Output of a DFT surrogate (not first-principles results)

Q: What does ML-r2SCAN+rVV10 give for the neutral Se vacancy in Pt2HgSiTe2Se2 (space group #5) (Se-rich)?
A: The defect formation energy is 2.00 eV.

Task: estimate the ML-r²SCAN result for the (31-3) surface of YAsO4 (space group C2) (from the bulk band edges).
Answer: IP 8.05 eV